Learned estimates of DFT results for possibly hypothetical materials.

Formula, Space group, Method, Bulk modulus K [GPa]
Ca3O16PS3Y, "P-4m2, #115", ML-r²SCAN, 88